Values estimated by a neural network for materials that may not exist (not simulated directly):

With ML-r²SCAN+rVV10, we obtain for monolayer BiOBr on Y(10-10) a unrelaxed work of separation of 2.0 J/m².
With an ML model of a dielectric-dependent hybrid with spin–orbit coupling, we obtain for Sr0.5Pb0.5TiO3/Ba0.5Sr0.5TiO3 on BaTiO3(001) (remark: this method failed a lab check) a hole barrier from the first layer into the second of 0.7 eV.
With ML-HSE06 on a learned potential's paths, we obtain for Sr migration by the interstitial mechanism in SrO (Fm-3m) (charge: 2, path: the easiest) a migration barrier of 0.5 eV.
With ML-r²SCAN+rVV10 with HSE06 band edges, we obtain for a cubic CaS (100)/tetragonal ZnGeAs2 (100) heterostructure, coincidence cell 2 a valence offset (film less substrate) of -1.8 eV.
With an ML model of the study of adsorption in HSE06+D4 (starting from r²SCAN's structures), we obtain for MnIr4Pd4(0001) (P-6m2) an adsorption energy of N by HSE06+D4 of 0.2 eV.
With ML-r²SCAN, we obtain for a W3Mn gate electrode on Al2O3, with 4.5 O/nm² at the interface (remark: a learned potential made the glass; this method failed a lab check) an effective work function of 4.5 eV.
Calculations on the Si0.40625Ge0.59375/Si0.375Ge0.59375Sn0.03125 heterojunction, coherently strained to (001)-oriented Ge with ML-HSE06 with spin–orbit coupling (remark: this method failed a lab check) yield a hole barrier from the first layer into the second of 0.0 eV.
Calculations on a cubic Cu3TaSe4 (110)/cubic GaAs (110) heterostructure with ML-r²SCAN+rVV10 with HSE06 band edges yield a valence offset (film less substrate) of -0.4 eV.
Calculations on NCo3Zn2 (C2/m) with ML-r²SCAN yield an energy of formation of 0.0 eV per atom.
With ML-r²SCAN+rVV10 with HSE06 band edges, we obtain for 4H SiC(10-10) on P4/nmm BiOF(001) a valence offset (film less substrate) of 2.2 eV.
With ML-r²SCAN+rVV10 with HSE06 band edges, we obtain for a rhombohedral Sb2Te3 (0001)/emplectite BiCuS2 (001) heterostructure a valence offset (film less substrate) of 0.9 eV.
Calculations on LaSbSiO6 (P-6c2) with ML-r²SCAN, quasi-harmonic to first order yield a mean linear thermal expansion at 300 K by r2SCAN of 4 10⁻⁶/K.
With ML-DD-RSH-CAM with spin-orbit coupling, we obtain for Nd2Mg3Zn6Po2O10 (C2/c) (remark: 4f levels left out) a predicted band gap of 2.2 eV.
With ML-r²SCAN+rVV10 with HSE06 band edges, we obtain for Ga(010) on Ca-ended CaSnO3(010) (orthorhombic perovskite structure) an electron barrier of 0.4 eV.
Calculations on the cubic SrF2 (111)/stannite Cu2CdSnTe4 (101) interface with ML-r²SCAN+rVV10 (remark: this method failed a lab check) yield a work of separation of 0.3 J/m².
Calculations on Y2SiO4Se (Pbcm) with ML-HSE06 yield an electronic permittivity of 4.5.
Calculations on RuAl (110) in contact with PbWO4 (001) with ML-r²SCAN+rVV10 (remark: this method failed a lab check) yield a work of separation of 1.0 J/m².
With ML-r²SCAN+rVV10 on a learned potential's paths, we obtain for sulfur diffusion via vacancies in Ca5C4S (Cm) (ion charge: -2, path: the easiest) a migration barrier of 1.8 eV.
With ML-r²SCAN, we obtain for Ta2VCo9 (P4/mmm) a plasma frequency of 3.6 eV.
Calculations on Rb3Hg2ZnF9 (P-3m1) with ML-r²SCAN yield an energy of formation of -2.4 eV per atom.
With an ML model of a dielectric-dependent hybrid with spin–orbit coupling, we obtain for K0.5Ag0.5NbO3/LaAlO3 on SrZr0.5Hf0.5O3(001) (remark: this method failed a lab check) an electron barrier from the first layer into the second of 2.1 eV.
With ML-r²SCAN, we obtain for the (221) surface of Nb3As (Pm-3n) a work function of 3.7 eV.
With ML-r²SCAN+rVV10, we obtain for Sr6IrPt(100) (Amm2) a work function of 2.6 eV.
Calculations on TmZr3TlN6(001) (Cmcm) with ML-r²SCAN+rVV10 yield a surface energy of 1.4 J/m².
Calculations on a palladium vacancy in NbPdAl (F-43m) with ML-HSE06 (remark: further charges may be stable) yield a transition level above valence band (+1/0) of 0.3 eV.
With ML-HSE06, we obtain for fluorine incorporated on the oxygen sublattice in ZnCd2SeO2 (Cmc21) (remark: further charges may be stable) a transition level above valence band (+1/0) of 1.2 eV.
With ML-RPBE, we obtain for VW3Cr4(101) (P4/mmm) a work function of 3.9 eV.
Calculations on R3m InSe(0001) on F-43m CdTe(100) with ML-r²SCAN+rVV10 with HSE06 band edges yield a valence offset (film less substrate) of -0.8 eV.
With ML-r²SCAN+rVV10, we obtain for the (0001) surface of Ra3(GaO3)2 (R-3c) an ionization potential of 3.8 eV.
With ML-r²SCAN, we obtain for K2S3 (Cmc21) a bulk modulus of 19 GPa.
Calculations on the 1L-MoSe2/Pb (111) interface with ML-r²SCAN+rVV10 with HSE06 band edges (remark: this method failed a lab check) yield an electron barrier of 0.5 eV.
Calculations on Y11Mo12O45(BO3) (Cm) with ML-r²SCAN+U yield an energy of formation of -2.8 eV per atom.